Estimates for ideal, clean interfaces

Task: estimate the surrogate r²SCAN+rVV10 result for Nb2C (100) deposited on CrN (100) (remark: this method failed a lab check: work of separation).
Answer: work of separation W_sep 2.36 J/m2

Task: estimate the surrogate r²SCAN+rVV10 result for cubic CdSe (111)A deposited on Ge2As2Te5 (0001).
Answer: work of separation W_sep 0.29 J/m2

Q: What does surrogate r²SCAN+rVV10 give for TiAl (101) in contact with WB (112) (remark: this method has passed no lab check, and failed one on pairs that react)?
A: The work of separation W_sep is 4.24 J/m2.

Q: What does surrogate r²SCAN+rVV10 give for Cu2SnTe3 (101) deposited on CaCd2P2 (0001) (remark: this method failed a lab check: work of separation)?
A: The work of separation W_sep is 0.84 J/m2.

Task: estimate the surrogate r²SCAN+rVV10 result for La2BiO2 (101) deposited on WSi2 (110).
Answer: work of separation W_sep 1.55 J/m2

Q: What does surrogate r²SCAN+rVV10 give for Ta2Ni (211) deposited on Yb (111)?
A: The work of separation W_sep is 2.78 J/m2.

Q: What does surrogate r²SCAN+rVV10 give for NiS (02-21) deposited on LaInO3 (100) (remark: this method failed a lab check: work of separation)?
A: The work of separation W_sep is 1.05 J/m2.

Task: estimate the surrogate r²SCAN+rVV10 result for ZrOS (110) deposited on LaScO3 (100).
Answer: work of separation W_sep 1.66 J/m2

Q: What does surrogate r²SCAN+rVV10 give for RbAgO (110) deposited on GeSe (001)?
A: The work of separation W_sep is 0.37 J/m2.

Task: estimate the surrogate r²SCAN+rVV10 result for TiGe2 (010) deposited on MgNb2O6 (100) (remark: this method failed a lab check: work of separation).
Answer: work of separation W_sep 0.75 J/m2

Q: What does surrogate r²SCAN+rVV10 give for P-6m2 WC(10-11) on Pnma LaFeO3(100) (remark: this method failed a lab check: work of separation)?
A: The work of separation W_sep is 2.95 J/m2.

Q: What does surrogate r²SCAN+rVV10 give for R3m NiS(11-20) on P6/mmm NdGa2(10-11)?
A: The work of separation W_sep is 2.09 J/m2.

Q: What does surrogate r²SCAN+rVV10 give for CrO2 (101) deposited on Bi (0001)?
A: The work of separation W_sep is 0.81 J/m2.

Q: What does surrogate r²SCAN+rVV10 give for Cr3C2 (001) deposited on TiB (001)?
A: The work of separation W_sep is 4.92 J/m2.

Task: estimate the surrogate r²SCAN+rVV10 result for Pt (111) deposited on Sc4C3 (110) (remark: this method failed a lab check: work of separation).
Answer: work of separation W_sep 3.53 J/m2

Task: estimate the surrogate r²SCAN+rVV10 result for Sc3InN (100) deposited on Sn (110).
Answer: work of separation W_sep 2.08 J/m2